| compound | space group | system | method | remark | result |
|---|---|---|---|---|---|
| Co4Y3Si4 | Immm, orthorhombic | - | ML-DFT-r2SCAN | - | Drude plasma frequency 2.5 eV |
| BaH2SnP4O14 | P-1, triclinic | - | ML-DFT-r2SCAN | - | static dielectric constant κ 7 |
| amorphous Zr95Lu5 oxide | - | - | ML-r2SCAN+rVV10 | a learned potential made the glass | ρ 5.7 g/cc |
| TiMnSb2O8 | Cmmm, orthorhombic | - | ML-r2SCAN+U and HSE06 | - | optical permittivity ε_opt 4.5 |
| Sc2Mg2Te5 | P63/mmc, hexagonal | Sc interstitial, growth conditions giving the lowest defect formation energy | ML-r2SCAN+rVV10 with HSE06 band edges | further charges may be stable | ΔHf (EF = E_VBM + Eg/2) 0.3 eV |
| MoNaS2 | P63/mmc, hexagonal | - | ML-DFT-r2SCAN | without LO-TO splitting | highest optical phonon frequency at Γ 383 cm-1 |
| Pr4Cs5Ge4O16F | I-4, tetragonal | - | ML-r2SCAN, quasi-harmonic to first order | - | r²SCAN orientation-averaged coefficient of linear thermal expansion at 300 K 11 ×10⁻⁶ K⁻¹ |
| RhSbAs | P21/c, monoclinic | As-site O, growth conditions giving the lowest defect formation energy | ML-r2SCAN with HSE06 band edges | further charges may be stable | ΔHf (EF = E_VBM + Eg/2) 2.2 eV |